Surrogate-model predictions

monoclinic hafnium dioxide (P2_1/c), H–Mo defect pair (H_i–Mo_Hf) | estimated hybrid DFT (HSE06) (remark: shallow levels aren't counted) | transition level above valence band (+3/+2) 2.39 eV